{"compound": "potassium tetrathionate", "space_group": "No. 9", "system": "H interstitial defect", "method": "ML-r2SCAN with HSE06 band edges", "remark": "further charges may be stable", "acceptor level (0/−1) above Ev [eV]": 2.63}
{"compound": "SrLaInO4", "space_group": "Pca21", "system": "Mg on La's site", "method": "ML-r2SCAN with HSE06 band edges", "remark": "further charges may be stable", "acceptor level (0/−1) above Ev [eV]": 0.93}
{"compound": "ZnZrTa2O8", "space_group": "P2", "system": "Li on Zn's site", "method": "ML-r2SCAN with HSE06 band edges", "remark": "further charges may be stable", "acceptor level (0/−1) above Ev [eV]": 0.89}
{"compound": "BaMgSn2Se6", "space_group": "No. 15", "system": "Se on the Ba site", "method": "ML-HSE06", "remark": "further charges may be stable", "acceptor level (0/−1) above Ev [eV]": 1.27}
{"compound": "CaAs2", "space_group": "No. 98", "system": "O-for-As substitution", "method": "ML-r2SCAN with HSE06 band edges", "remark": "further charges may be stable", "acceptor level (0/−1) above Ev [eV]": 0.45}
{"compound": "ordered ZnS0.75Se0.25", "space_group": "No. 215", "system": "P-for-S substitution", "method": "ML-r2SCAN+rVV10 with HSE06 band edges", "remark": "further charges may be stable", "acceptor level (0/−1) above Ev [eV]": 0.77}
{"compound": "Te2SO7", "space_group": "No. 31", "system": "C-for-O substitution", "method": "ML-r2SCAN+rVV10 with HSE06 band edges", "remark": "further charges may be stable", "acceptor level (0/−1) above Ev [eV]": 2.28}
{"compound": "SrCaHfTiO6", "space_group": "No. 216", "system": "Ca vacancy", "method": "ML-HSE06", "remark": "further charges may be stable", "acceptor level (0/−1) above Ev [eV]": 0.53}